Machine-learning estimates, not calculations

Fm-3m Au (110) grown on Fm-3m Cs2TeCl6 (110) was studied in ML-r2SCAN+rVV10 (remark: this method failed a lab check: work of separation), where its work of separation equals 0.39 J/m².

Within ML-r2SCAN+rVV10, I4/mcm W2B (001) grown on Fm-3m Fe3Si (110) is found to have a work of separation of 5.2 J/m².

Pm-3m ZrIr3(111) on P6/mmm ThNi2(0001) was studied in ML-r2SCAN+rVV10, where its work of separation equals 4.38 J/m².

Within ML-r2SCAN+rVV10, Im-3m Ta (110) grown on Cmcm ZrSi2 (021) is found to have a work of separation of 3.85 J/m².

Within ML-r2SCAN+rVV10, Fm-3m CdF2 (111) grown on C2/c MgGeO3 (11-1) is found to have a work of separation of 1.16 J/m².

I4/mcm Ta5Si3 (211) grown on P63/mmc GaSe (0001) was studied in ML-r2SCAN+rVV10 (remark: this method failed a lab check: work of separation), where its work of separation equals 0.66 J/m².

Within ML-r2SCAN+rVV10, Fm-3m LaS (100) grown on Pbam PbZrO3 (001) (remark: this method failed a lab check: work of separation) is found to have a work of separation of 2.08 J/m².

I4/mcm Nb5Si3 (110) grown on P6/mmm YSi2 (11-20) was studied in ML-r2SCAN+rVV10, where its work of separation equals 3.33 J/m².

Within ML-r2SCAN+rVV10, Pm-3n Nb3Ge (100) grown on Im-3m Na (100) is found to have a work of separation of 1.28 J/m².

I41/a CaWO4 (101) grown on Pna21 ZnSiN2 (100) was studied in ML-r2SCAN+rVV10, where its work of separation equals 1.36 J/m².

P6/mmm NbAu2 (11-20) grown on Fm-3m LaMg3 (100) was studied in ML-r2SCAN+rVV10, where its work of separation equals 2.65 J/m².

Within ML-r2SCAN+rVV10, Pm-3m TiRu (100) grown on Pnma BaCu2Se2 (001) (remark: this method failed a lab check: work of separation) is found to have a work of separation of 3.04 J/m².

Within ML-r2SCAN+rVV10, Pmn21 Cu2CdSiS4 (010) grown on P-3m1 SnS2 (0001) is found to have a work of separation of 0.3 J/m².

Pbam Ca2SnO4 (111) grown on Amm2 BaTiO3 (010) was studied in ML-r2SCAN+rVV10, where its work of separation equals 1.38 J/m².

Within ML-r2SCAN+rVV10, Pnma NiGe (001) grown on Pm-3m VIr3 (100) is found to have a work of separation of 4.08 J/m².

Fm-3m LaSe (100) grown on Pm-3m BaSnO3 (100) was studied in ML-r2SCAN+rVV10 (remark: this method failed a lab check: work of separation), where its work of separation equals 3.65 J/m².